Surrogate-model predictions

Compound  Symmetry  Case  Functional  Remark  Result
wurtzite AlN  P63mc  empty Al lattice site as a nearest neighbour of Sn at a site normally held by Al  ML-HSE06  shallow levels aren't counted  ε(0/-1) referenced to the valence band edge 2.04 eV
monoclinic Ga2O3  -  Nb at a site normally held by Ga immediately neighbouring substitutional Hf on the Ga site  surrogate HSE06  shallow levels aren't counted  ε(+3/+2) above the valence band maximum 2.45 eV
m-HfO2  -  As on Hf's site next to W on Hf's site  ML-estimated HSE06  shallow levels aren't counted  -3/-4 thermodynamic level (from VBM) 5.51 eV
bixbyite Y2O3  -  complex of a Cl atom occupying an O site and a Hf_Y substitution  estimated HSE06  shallow levels aren't counted  +2/+1 thermodynamic level (from VBM) 4.54 eV
cubic BAs  F-43m  Ca on the B sublattice directly beside O at an interstitial site  estimated HSE06  shallow levels aren't counted  +1/0 charge-state transition energy above the VBM 0.4 eV
zinc-blende ZnTe  -  Be atom at an interstitial site beside Mg replacing a Zn atom  estimated HSE06  shallow levels aren't counted  location of ε(+2/0) above the valence band edge 1.37 eV
monoclinic ZrO2  -  P_Zr-Si_O complex  surrogate HSE06  shallow levels aren't counted  +1/-1 ionization level above the VBM 3.18 eV
α-Al2O3  -  extra Co atom between lattice sites paired with the Sn-on-Al substitution at nearest-neighbour distance  ML-predicted HSE06  shallow levels aren't counted  ε(+4/+3) − E_V 0.44 eV
bixbyite In2O3  Ia-3  Na_In-V_O pair  ML-estimated HSE06  shallow levels aren't counted  (+1/0) level measured from the valence band maximum 0.46 eV
HfZrO4  Pc  Sc on the Hf site next to Y replacing a Hf atom, an ordered alloy  estimated HSE06  shallow levels aren't counted  ε(+1/0) − E_V 0.56 eV
hexagonal La2O3  P-3m1  nearest-neighbour configuration of the W-on-La substitution and one N atom in place of a host O atom  surrogate HSE06  shallow levels aren't counted  E(+8/+7) − E_VBM 0.71 eV
zinc-blende GaAs  F-43m  In on Ga's site next to interstitial vanadium (V, which isn't a vacancy)  ML-HSE06  shallow levels aren't counted  trap level E$_{t}$ − E$_{v}$ (+/2+) 0.41 eV
diamond cubic Si  -  Fe_i-Ni_i pair  estimated HSE06  shallow levels aren't counted  ε(+1/0) above the valence band maximum 0.74 eV
germanium  -  Pd on Ge's site next to Te on Ge's site  ML-predicted HSE06  shallow levels aren't counted  location of ε(+2/+1) above the valence band edge 0.01 eV
wurtzite GaN  P63mc  interstitial Li atom and a single Ni interstitial side by side  estimated HSE06  shallow levels aren't counted  transition level above valence band (+2/+1) 1.31 eV
α-quartz SiO2  -  Sb on Si's site next to a vacancy of Si  surrogate HSE06  shallow levels aren't counted  +1/0 charge-state transition energy above the VBM 2.46 eV